# A fitted model's guesses for real and hypothetical materials

ML-r2SCAN+rVV10 gives amorphous silicon zirconium hafnium oxynitride (Si0.47Zr0.34Hf0.19O0.8N0.8) (remark: a learned potential made the glass) a mean bond distance of 1.988 Å. ML-r²SCAN gives CuNi3Pm2Sr in P4/mmm, No. 123 an interband ε_2 at 1.25 eV of 27.2. ML-r²SCAN predicts that Ca3Cr2F12 in P-421m, No. 113 has a highest magnetic moment on any atom of 2.36 μB. ML-r²SCAN gives Pd2Sc3Se2Ti in P3m1, No. 156 an interband ε_2 at 5 eV of 8.05. ML-r²SCAN gives La6PdAu2C in P21/c an electronic DOS g(E_F) of 0.89 per eV per atom. ML-r²SCAN predicts that CaMg2S3 in P1, No. 1 has a mean sound velocity v_m of 4.11 km s⁻¹. ML-r2SCAN+rVV10 predicts that AgGaTeS in I212121 has a zero-point energy (ZPE) of 28.1 meV/atom. ML-r²SCAN gives Cd2CuGa4LiS9Si2 in P-1, No. 2 (at 300 K) a median mean free path of heat-carrying phonons of 112 nm. ML-r²SCAN predicts that palladium monoselenide in P63/mmc, No. 194 has a smallest principal value of unscreened ħω_p of 4.99 eV. ML-r²SCAN gives Cu5Sc4Zn2 in P2/m, No. 10 an optical reflectivity R at 650 nm of 60.3 %. ML-r²SCAN predicts that Au2Cu5Fe in Pbam, No. 55 has a formation energy with SOC of 0.02 eV atom⁻¹. ML-r²SCAN gives a (10-1)-oriented AlN5 surface in P21/m, No. 11 (from the bulk band edges) a CBM depth below vacuum of 3.45 eV. ML-r²SCAN predicts that IrRh4Zn2Sn in P4/mmm has an optical reflectivity R at 633 nm of 62.1 %. ML-r2SCAN+U predicts that InLaNiO6Ru in Pc, No. 7 has a Poisson ratio (ν) of 0.338. ML-r2SCAN+rVV10 gives NiPuSe3Sr in P312, No. 149 a mean atomic volume of 24.6 Å³ per atom. ML-r²SCAN gives Ca4Cu9Hf3InZn5 in Pm, No. 6 an optical reflectivity R at 450 nm of 53.1 %. ML-r²SCAN predicts that Y4Rh3 in R-3m has a ρ_0λ product of 18.7 ×10⁻¹⁶ Ω m². ML-r²SCAN predicts that a (0001)-oriented zinc fluorogermanate surface in R-3, No. 148 has an energy of occupied surface states above the valence band maximum of 0.65 eV. ML-r²SCAN gives a (20-21)-oriented magnesium telluride surface in P63/mmc, No. 194 an energy of occupied surface states above the valence band maximum of 0.134 eV. ML-r2SCANh gives ZrTaGaGeO8 in P-1 a D_calc of 7.06 g/cm3. ML-r²SCAN predicts that SrTe2V in P4/mmm, No. 123 has a worst-axis resistivity scaling figure of merit ρ_0 × λ of 250 ×10⁻¹⁶ Ω m². ML-r2SCAN+rVV10 gives LaS5 in Cmmm, No. 65 a lowest plasma frequency ω_p of 0.50 eV. ML-r²SCAN gives Fe11Co2Pd3 in Pm-3m an elastic modulus c12 of 154 GPa. ML-r²SCAN gives BiSb4Te2 in P-3m1 an RMS Fermi velocity of 4.41 ×10⁵ m/s.